According to ML-r2SCAN, K3 Na1 O6 Pt2 [#12] (remark: without LO-TO splitting) has a highest phonon wavenumber at q = 0 (without LO–TO splitting) of 561 cm⁻¹.
At the ML-r2SCAN+rVV10 level, Ba4Ra8P3Cl15 [Cmmm] (remark: without LO-TO splitting) shows a highest phonon wavenumber at q = 0 (without LO–TO splitting) of 250 cm⁻¹.
According to ML-r2SCAN, B2 Ba1 F1 H1 O8 Si2 [#1] (remark: without LO-TO splitting) has a highest phonon wavenumber at q = 0 (without LO–TO splitting) of 2881 cm⁻¹.
According to ML-r2SCAN+rVV10, Ag2 Mg1 O6 P2 [#15] (remark: without LO-TO splitting) has a highest phonon wavenumber at q = 0 (without LO–TO splitting) of 1131 cm⁻¹.
According to ML-r2SCANh, In2AlAs3O12 [P63/m] (remark: without LO-TO splitting) has a highest phonon wavenumber at q = 0 (without LO–TO splitting) of 1004 cm⁻¹.
At the ML-r2SCAN level, MgAlB6 [Cmce] (remark: without LO-TO splitting) shows a highest phonon wavenumber at q = 0 (without LO–TO splitting) of 1003 cm⁻¹.
At the ML-r2SCAN+rVV10 level, I1 In1 O1 [#129] (remark: without LO-TO splitting) shows a highest phonon wavenumber at q = 0 (without LO–TO splitting) of 529 cm⁻¹.
At the ML-r2SCAN level, Sr4ON2 [Fd-3m] (remark: without LO-TO splitting) shows a highest phonon wavenumber at q = 0 (without LO–TO splitting) of 456 cm⁻¹.
According to ML-r2SCAN, C7 Hf3 In15 N1 Y42 [#157] (remark: without LO-TO splitting) has a highest phonon wavenumber at q = 0 (without LO–TO splitting) of 439 cm⁻¹.
At the ML-r2SCAN+rVV10 level, Ag3 Br6 Gd1 [#14] (remark: without LO-TO splitting) shows a highest phonon wavenumber at q = 0 (without LO–TO splitting) of 179 cm⁻¹.
At the ML-r2SCAN level, Al2 Fe1 Si1 [#136] (remark: without LO-TO splitting) shows a highest phonon wavenumber at q = 0 (without LO–TO splitting) of 489 cm⁻¹.
At the ML-r2SCAN+U level, Cs1 Fe1 Ni3 O10 Si2 [#2] (remark: without LO-TO splitting) shows a highest phonon wavenumber at q = 0 (without LO–TO splitting) of 949 cm⁻¹.
According to ML-r2SCAN, Co5 Sc1 [#191] (remark: without LO-TO splitting) has a highest phonon wavenumber at q = 0 (without LO–TO splitting) of 332 cm⁻¹.
According to ML-r2SCAN, Mo1 O4 Zn1 [#14] (remark: without LO-TO splitting) has a highest phonon wavenumber at q = 0 (without LO–TO splitting) of 982 cm⁻¹.
According to ML-r2SCAN, Ni3 O4 Zn1 [#31] (remark: without LO-TO splitting) has a highest phonon wavenumber at q = 0 (without LO–TO splitting) of 587 cm⁻¹.
At the ML-r2SCAN level, Bi3 Cu3 O11 [#201] (remark: without LO-TO splitting) shows a highest phonon wavenumber at q = 0 (without LO–TO splitting) of 632 cm⁻¹.